Machine-learning estimates, not calculations

Formula	Space group	System	Functional	Remark	Result
HfO2	Pca21	Be on Hf's site next to Sr on Hf's site	estimated HSE	-	binding energy (positive if they attract) (Fermi level at the host's own trapped hole's level) 0.85 eV
4H-silicon carbide	-	complex of As substituting for Si and Se substituting for Si	ML-HSE	shallow levels aren't counted	transition level above valence band (+1/0) 3.04 eV